{"compound": "BaZnSbTe4", "space_group": "C2", "method": "ML-r²SCAN", "hole effective mass [m0]": 0.82}
{"compound": "PdGeO4", "space_group": "C2/m", "system": "N(O)", "method": "ML-r2SCAN+rVV10 with HSE06 band edges", "remark": "further charges may be stable", "(+1/0) CTL above the VBM [eV]": 0.41}
{"compound": "Na2HfTeO6", "space_group": "P21/c", "method": "ML-r2SCAN, with HSE06's ε∞", "εs": 17.4}
{"compound": "La2Te5Bi3", "space_group": "Ibam", "system": "(010) surface plane", "method": "ML-r²SCAN", "electron work function [eV]": 4.05}
{"compound": "Zr3AlNi3Ge14", "space_group": "P1", "method": "ML-r²SCAN", "ΔHf [eV per atom]": -0.27}
{"compound": "YO3", "space_group": "Cmcm", "system": "(010) surface plane", "method": "ML-r2SCAN+D4", "E_surf [J/m2]": 0.42}
{"compound": "a-Al2O3/crystalline Ta3MoN4 interface", "method": "ML-r²SCAN", "remark": "a learned potential made the glass", "work of separation W_sep without relaxation [J/m2]": 1.06}
{"compound": "Zr", "space_group": "P63/mmc", "system": "dilute limit of Te doping", "method": "ML-r²SCAN", "ΔH_sol (elemental solute reference) [eV]": -1.09}
{"compound": "amorphous Si49Al34P17 oxide", "method": "ML-r²SCAN", "remark": "a learned potential made the glass", "static dielectric constant": 4.58}
{"compound": "Cu3La on amorphous SiO2", "method": "ML-r²SCAN", "remark": "a learned potential made the glass; this method failed a lab check", "effective workfunction Φ_eff [eV]": 3.22}
{"compound": "Cs2Mg2O3", "space_group": "C2/m", "method": "ML-r²SCAN", "me* [m0]": 0.41}
{"compound": "Ti6Co5Rh", "space_group": "Immm", "system": "(132) surface plane", "method": "ML-r²SCAN", "electron work function [eV]": 4.09}
{"compound": "Zn3InFeO6", "space_group": "R3m", "system": "absolute temperature 300 K", "method": "ML-r²SCAN", "isotope-pure lattice thermal conductivity (LTC) [W/mK]": 24.7}
{"compound": "(Lu,La)Ox-inserted amorphous SiO2/HfO2 (inserted cations: 75% Lu, 25% La)", "method": "ML-r²SCAN", "remark": "a learned potential made the glass; this method failed a lab check; the HfO2 is largely crystalline", "ΔVth [V]": -0.348}
{"compound": "film of orthorhombic Cu3Sn(100) on cubic Mg2Sn(111)", "method": "ML-r2SCAN+rVV10 with HSE06 band edges", "remark": "this method failed a lab check", "Ec − EF at the interface [eV]": 0.06}
{"compound": "TaRh2Ti", "space_group": "Fm-3m", "method": "ML-r²SCAN", "predicted energy band gap [eV]": 0.00}
{"compound": "Fm-3m CaO(100) on Pnma SnSe(100), fit 2", "method": "ML-r2SCAN+rVV10", "remark": "this method failed a lab check", "work of separation (WoS) [J/m2]": 0.53}
{"compound": "Pm-3m ScPd3(110) on Cmc21 ZrGeTe4(010)", "method": "ML-r2SCAN+rVV10", "remark": "this method failed a lab check", "work of separation (WoS) [J/m2]": 1.68}
{"compound": "amorphous Ge8P5Te87", "method": "ML-r2SCAN+rVV10", "remark": "a learned potential made the glass", "E [GPa]": 19.2}
{"compound": "Cu3Sn2O5", "space_group": "P1", "method": "ML-r2SCAN+rVV10", "B0 [GPa]": 89}
{"compound": "SrAu2Sn2", "space_group": "P4/nmm", "system": "Au/Sn site exchange, charge: 0", "method": "ML-r²SCAN", "energy required to interchange two atoms on nearby lattice sites [eV]": 0.65}
{"compound": "SiGe3 with an a-Si0.7Ti0.3O2 overlayer", "method": "ML-r2SCAN with hybrid band edges", "remark": "a learned potential made the glass; this method failed a lab check", "conduction band lineup (Si0.7Ti0.3O2 measured from SiGe3) [eV]": 2.05}
{"compound": "Fm-3m Al(100) on Fm-3m RbCl(100), fit 2", "method": "ML-r2SCAN+rVV10 with HSE06 band edges", "remark": "this method failed a lab check", "Ec − EF at the interface [eV]": 2.91}
{"compound": "β-Al1.25In0.25Ga0.5O3/β-AlInxGa1−xO3 (x = 0.25) heterojunction on β-Al0.75Ga1.25O3(−201)", "method": "an ML model of a dielectric-dependent hybrid with spin–orbit coupling", "remark": "this method failed a lab check", "conduction band lineup (β-AlIn0.25Ga0.75O3 measured from β-Al1.25In0.25Ga0.5O3) [eV]": -0.14}